These calculated values have been blurred a little, so none is exact

Calculations on F on the O site next to a Sr atom occupying a Hf site in monoclinic HfO2 with approximate HSE06 (remark: the host may rearrange around F_O–Sr_Hf(+1); the host may rearrange around Sr_Hf(0)) yield a complex binding energy for total charge +1 of 0.95 eV.